Predictions of a model fitted to DFT for known or invented materials

ML-r²SCAN+rVV10 predicts that C7H7NO2S (space group P21/c) (remark: without LO-TO splitting) has a highest optical phonon frequency at Γ of 3283 cm⁻¹.